Q: What does ML-DFT (r2SCAN) give for Ge₅Pd₃Tm₂ (P1)?
A: The intraband plasma frequency is 2.90 eV.

Q: What does ML-DFT (r2SCAN) give for melt-quenched amorphous GeTeSe (atomic ratio Ge:Te:Se = 50:14:36) (remark: a learned potential made the glass)?
A: The static dielectric constant is 24.1.